All values below are estimates from a machine-learned model of what the named method would give, not calculations or measurements. Some random noise has been added.

The entry for the titanium interstitial paired with the niobium interstitial (Ti_i–Nb_i) in cubic ZnS records the ML-predicted HSE06 hybrid DFT binding energy (positive if they attract) (between neutral defects) as 2.8 eV.
Note that the ML-predicted HSE06 hybrid DFT binding energy (positive if they attract) (between neutral defects) for Mg on Zr's site next to interstitial N in monoclinic ZrO2 (P21/c) is 2.2 eV.
In the case of a Ti substitutional on Al complexed with a C interstitial defect in wurtzite aluminium nitride, the binding energy (positive if they attract) (between neutral defects) from ML-predicted HSE06 hybrid DFT is 3.0 eV.
The table lists the ML-predicted HSE06 hybrid DFT E$_{bind}$ (neutral pair from neutral constituents, energy cost of separating the pair) for As$_\text{N}$–Ti$_\text{Si}$ in β-Si$_{3}$N$_{4}$ (P6$_{3}$/m) as 1.25 eV.
Note on the Zr-Ga pair (Zrᵢ–Ga_{Zr}) in monoclinic ZrO₂: binding energy (positive if they attract) (between neutral defects) with ML-predicted HSE06 hybrid DFT is 5.5 eV.
As for a Ba substitutional on W neighboring a Bi substitutional on W in 2H-WS2, the complex binding energy (isolated defects minus complex) for neutral defects with ML-predicted HSE06 hybrid DFT comes out at 0.8 eV.
This section concerns an O vacancy defect complexed with a Be dopant on an Al site in θ-Al2O3, whose E_bind (positive means attraction) for neutral pair from neutral constituents in ML-predicted HSE06 hybrid DFT is 4.5 eV.
